Read every value below as a machine-learned estimate of what the stated method would give, not as a calculation or measurement. Some random noise has been added.

ML-predicted HSE06 binding energy (cost of moving the two defects far apart, all species neutral) for substitutional W on the Ge site in the first coordination shell of a single Ba atom replacing Ge in rutile GeO2: 2.31 eV.
Modelling bulk hexagonal BN containing Pd substituting for B and an extra Fe atom between lattice sites as nearest neighbours with ML-predicted HSE06, one finds that the association energy (energy released on pairing, with all species neutral) is 2.8 eV.
Result for a pair of adjacent defects in zinc-blende ZnTe comprising the Ru interstitial and the Pt_i defect, ML-predicted HSE06 level, neutral-pair binding energy (positive when the pair is more stable than its separate neutral parts): 0.97 eV.
The ML-predicted HSE06 functional places the pairwise binding energy for the 1NN complex of the Co-on-Mg substitution with the Cl_O substitutional defect in MgO (remark: all defects neutral) at 2.2 eV.
For the nearest-neighbour configuration of Ca occupying one Zn site and a vacant O site in ZnO, the neutral-pair binding energy (positive when the pair is more stable than its separate neutral parts) expected from ML-predicted HSE06 is 0.3 eV.
ML-predicted HSE06 association energy (energy released on pairing, with all species neutral) for the Hf interstitial directly beside the Cu interstitial in fluorite CeO2: about 0.9 eV.
Result for a defect pair in wurtzite GaN with F substituting for N next to substitutional Bi on the N site (remark: all defects neutral), ML-predicted HSE06 level, defect-defect binding energy: 0.58 eV.
Next is substitutional Al on the Ti site as a nearest neighbour of a single Fe interstitial in anatase TiO2 (remark: all defects neutral), where ML-predicted HSE06 puts the defect-defect binding energy at 3.82 eV.
Checked the ML-predicted HSE06 pair stabilization energy (energy saved by combining two neutral defects into a neutral complex) for a defect pair in cuprite Cu2O with Cl on the O sublattice next to the Te-on-O substitution and got 0.4 eV.
The binding energy (energy released when two neutral defects form a neutral pair) for an extra W atom between lattice sites and the S-on-O substitution side by side in θ-Al2O3, according to ML-predicted HSE06, is 0.2 eV.
Based on ML-predicted HSE06, the pairing energy (isolated neutral defects minus neutral pair, positive if bound) for a defect pair in HfO2 (P21/c) with Se on the O sublattice next to the Mo interstitial is estimated at 0.7 eV.
Question: For a defect pair in bixbyite Sc2O3 with the Mn_Sc substitutional defect next to a single Na atom replacing Sc, what is the neutral-state binding energy in ML-predicted HSE06? Answer: about 1.54 eV.
In the case of the nearest-neighbour pair of interstitial Pt and interstitial Nb in hafnon, HfSiO4, the pair binding energy (neutral charge states, negative if unbound) from ML-predicted HSE06 is 1.59 eV.
The ML-predicted HSE06 prediction for the binding energy (drop in energy from two distant neutral defects to one neutral pair) of Sc2O3 (Ia-3) containing an extra Al atom between lattice sites and a single H atom replacing O as nearest neighbours is about 0.88 eV.
With the ML-predicted HSE06 functional, the pair binding energy (neutral charge states, negative if unbound) for Mn occupying one Si site as a nearest neighbour of the Bi_Si substitutional defect in SiC (F-43m) works out to 2.19 eV.
ML-predicted HSE06 association energy (energy released on pairing, with all species neutral) for one Cr atom in place of a host B atom and In substituting for B side by side in bulk hexagonal BN: about 1.0 eV.
